Estimated by a model fitted to DFT

| crystal | theory | remark | result |
|---|---|---|---|
| Cu3Au(111) deposited on Mo5Si3(101) | surrogate r2SCAN+rVV10 | this method has passed no lab check, and failed one on pairs that react | work of interfacial separation per unit area 3.3 J/m² |
| MgMoN2(10-10) (P6_3/mmc) with a Ba2ZnN2(110) (I4/mmm) overlayer | surrogate r2SCAN+rVV10 | - | interface separation energy 1.6 J/m² |
| ScTaO4(010) (P2/c) with an IrF3(01-12) (R-3c) overlayer | surrogate r2SCAN+rVV10 | - | interface separation energy 1.7 J/m² |
| SiO2(101) (I-42d) with a TmAu(110) (Pm-3m) overlayer | surrogate r2SCAN+rVV10 | this method failed a lab check: work of separation | interface separation energy 2.7 J/m² |
| TiN(100) (Fm-3m) with a CuAl2(110) (I4/mcm) overlayer | surrogate r2SCAN+rVV10 | - | interface separation energy 1.3 J/m² |
| CdSe(110) (F-43m) with a NiB(010) (Cmcm) overlayer | surrogate r2SCAN+rVV10 | this method failed a lab check: work of separation | interface separation energy 0.9 J/m² |
| AlP(100) (F-43m) with a MoB(001) (I4_1/amd) overlayer | surrogate r2SCAN+rVV10 | this method failed a lab check: work of separation | interface separation energy 2.5 J/m² |
| Re(0001) on PbO(001) (litharge structure) | surrogate r2SCAN+rVV10 | this method failed a lab check: a work of adhesion's change between two substrates | work of interfacial separation per unit area 0.9 J/m² |
| NbBO4(100) (I4_1/amd) with a Ti5Al2C3(0001) (R-3m) overlayer | surrogate r2SCAN+rVV10 | this method failed a lab check: work of separation | interface separation energy 3.6 J/m² |
| Cr(100) (Im-3m) with a LaMg2(110) (Fd-3m) overlayer | surrogate r2SCAN+rVV10 | - | interface separation energy 2.2 J/m² |
| P63/mmc Co(10-11) on R-3m CdCl2(0001) | surrogate r2SCAN+rVV10 | this method failed a lab check: work of separation | interface separation energy 0.2 J/m² |
| P6/mmm ZrB2(10-11) on F-43m AlSb(110) | surrogate r2SCAN+rVV10 | this method failed a lab check: work of separation | interface separation energy 1.7 J/m² |